{"compound": "Fe5Sn2B", "space_group": "I4/mcm, tetragonal", "method": "ML-r²SCAN", "ħω_p [eV]": 3.09}
{"compound": "YZn3Ag4Au4", "space_group": "C2, monoclinic", "method": "ML-r²SCAN", "shear modulus of elasticity [GPa]": 23.9}
{"compound": "Pt3In/Ga2AsP(001) interface", "method": "ML-r²SCAN with HSE06 band edges", "remark": "this method failed a lab check", "ΦBn [eV]": 1.17}
{"compound": "KNaLaNbO5", "space_group": "P4/nmm", "system": "Ca on Na's site", "method": "ML-r²SCAN with HSE06 band edges", "remark": "further charges may be stable", "transition level ε(1+/0) measured from the VBM [eV]": 4.37}
{"compound": "BaAu3", "space_group": "P63/mmc, hexagonal", "system": "(10-10) slab", "method": "ML-r²SCAN", "E_ads(C) from r2SCAN [eV]": 4.35}
{"compound": "non-crystalline Sn0.76In0.13Ga0.08Zn0.03O1.865", "method": "ML-r²SCAN", "remark": "a learned potential made the glass", "ε(0)": 14.7}
{"compound": "ordered Mg0.25Cd0.25Zn0.5P", "space_group": "P21, monoclinic", "system": "(001) slab", "method": "ML-r²SCAN+rVV10", "surface energy [J m-2]": 0.78}
{"compound": "Ti2Ru", "space_group": "I4/mmm, tetragonal", "system": "(105) slab", "method": "ML-r²SCAN", "work function Φ [eV]": 4.06}
{"compound": "amorphous Ti54Ni46 oxide", "method": "ML-r²SCAN+rVV10", "remark": "a learned potential made the glass", "ρ [g/cm^3]": 4.56}
{"compound": "a-Fe0.88Ni0.06Y0.03B0.03", "method": "ML-r²SCAN", "remark": "a learned potential made the glass", "formation energy [eV per atom]": 0.11}
{"compound": "NpBrO", "space_group": "Pca21, orthorhombic", "method": "ML-r²SCAN+U", "ΔHf [eV per atom]": -2.92}
{"compound": "Cr10GaFeO18", "space_group": "P-3, trigonal", "method": "ML-HSE", "estimated band-gap energy [eV]": 3.22}